Task: estimate the ML-HSE06 result for SrMg4Sn2 (space group P42/mnm).
Answer: predicted band-gap energy 0.00 eV

Q: What does ML-HSE06 give for KAlTiO4 (space group P1)?
A: The predicted band-gap energy is 6.04 eV.

Task: estimate the ML-HSE06 result for KCaCrBr3Cl3 (space group P1).
Answer: predicted band-gap energy 3.40 eV

Task: estimate the ML-evGW0 result for Ba3CaBiAsAu2 (space group C2/m).
Answer: predicted band-gap energy 0.99 eV

Task: estimate the ML-HSE06 result for BePdBr6 (space group P-1).
Answer: predicted band-gap energy 1.54 eV

Task: estimate the ML-HSE06 result for zinc orthophosphate (space group P2_1/c).
Answer: predicted band-gap energy 5.43 eV

Q: What does ML-HSE06 give for K2YAcTe4 (space group P2/m)?
A: The predicted band-gap energy is 2.17 eV.

Task: estimate the ML-HSE06 result for SrMgFeCoSe4 (space group R-3m).
Answer: predicted band-gap energy 1.67 eV